Neural-network predictions for real and hypothetical materials (not simulated directly).

ML-r²SCAN+rVV10 run on trigonal AlSi4As (space group P3m1) finished: hole mass (in the ab plane) = 0.4 m_e